Compound & Space group & Functional & Result \\
\hline
Ba$_4$Mn$_3$O$_{20}$Sr$_8$Ti & No. 8 & ML-DFT-HSE06 & ion-clamped dielectric constant 4.09 \\
K3NaBi2O8 & P-3m1 & ML-DFT-HSE06 & ion-clamped dielectric constant 2.83 \\
GaMo$_5$RuS$_{10}$ & No. 166 & ML-HSE06, on the structure from r2SCAN+rVV10 & high-frequency dielectric constant (HSE06) 12.0 \\
Dion–Jacobson layered perovskite rubidium calcium niobate & - & ML-DFT-HSE06 & ion-clamped dielectric constant 3.87 \\